ML-r2SCAN+rVV10 predicts that Rb2BeSnS4 (space group Pca21) (temperature: 300) has a mean lattice thermal conductivity with one isotope of each element at 300 K by the Boltzmann equation in r2SCAN of 0.77 W/(m K).

ML-r2SCAN+rVV10 gives PbBi₂Se₄ (2L) (remark: this method failed a lab check) a work of separation of 0.294 J/m².

ML-r2SCAN gives the (11-1) surface of Sr2Fe2Ge2C (space group C2/m) a work function of 3.27 eV.

ML-r2SCAN predicts that ZrTi metallic glass (atomic ratio Zr:Ti = 79:21) (remark: a learned potential made the glass) has a formation energy of 0.15 eV/atom.

ML-HSE06 + SOC gives Al0.0625Ga0.9375As0.5625Sb0.4375/AlAs0.375Sb0.625 on In0.625Ga0.375P(001) (remark: this method failed a lab check) an electron barrier from the first layer into the second of -0.05 eV.

ML-r2SCAN gives La₂Sc₃₃Al₃(110) surface (space group Fm3̄c) a work function of 3.33 eV.

ML-r2SCAN with HSE06 band edges gives a TiRe/Si(111) Schottky junction, with interfacial N (remark: this method failed a lab check) an electron barrier of 0.37 eV.

ML-r2SCAN+rVV10 gives BaSrLa2Ag2Te6 (space group P21/m) (at 300 K) an isotopically pure lattice thermal conductivity of 1.03 W/(m K).

ML-PBEsol gives PdPt5 (space group P4/mmm) a resistivity at 300 K of 11.8 μΩ cm.

ML-HSE06 predicts that SrTi(AsO₄)₂(311) surface (space group C2/c) (from the bulk band edges) has an ionization potential of 9.09 eV.

ML-r2SCAN+rVV10 gives a CaMgC₂O₆(101̄4)/AlGaAs₂(001) [zincblende (100)] junction (remark: this method failed a lab check) a work of separation of 0.50 J/m².

ML-r2SCAN+rVV10 predicts that a-Hf–Al–Si–O (18.8 at.% Hf, 8.3 at.% Al, 7.6 at.% Si and 65.3 at.% O) (remark: a learned potential made the glass) has a Young's modulus of 127 GPa.

ML-r2SCAN gives the interchange of one In atom and one Gd atom in GdIn₃O₆ (space group Amm2) (charge: 0) an energy to exchange two nearby atoms of 0.58 eV.

ML-RPBE predicts that Co₄Fe₃ScAs₄(001) surface (space group P4/nmm) has an adsorption energy of H by RPBE of 0.01 eV.

ML-r2SCAN gives amorphous W44Ta40Si11P5 (remark: a learned potential made the glass) a density of 15.82 g/cm³.

ML-r2SCAN and r2SCAN+rVV10 gives Ba₃Ga₂Te₆Se₃ (space group P2₁/c) an electronic permittivity of 8.1.

ML-r2SCAN gives Sr₂MgO₂(SO₄) (space group P2₁) a bulk modulus of 74 GPa.

ML-r2SCAN gives NiPdSi (space group P4₂/n) a resistivity at 300 K of 17.1 μΩ cm.

ML-r2SCAN on a learned potential's paths predicts that Ba diffusion via vacancies in Ba₂Nb₂O₇ (space group Cmc2₁) (ion charge: 2, path: the easiest) has a migration barrier of 1.85 eV.

ML-r2SCAN gives ordered Mg₀.₂₅Zn₀.₇₅O(103) surface (space group I4̄2m) an ionization potential of 5.82 eV.

ML-r2SCAN+rVV10 predicts that C12H7N3OS (space group Cc) has a mean electron mass of 6.0 electron masses.

ML-r2SCAN predicts that K6ScBN4 (space group R3m) has a bulk modulus of 24.7 GPa.

ML-HSE06 predicts that C2H4O2 (space group P4/mbm) has an estimated band gap of 7.04 eV.

ML-r2SCAN+rVV10 gives bilayer InSiS3 (remark: this method failed a lab check) a work of separation of 0.242 J/m².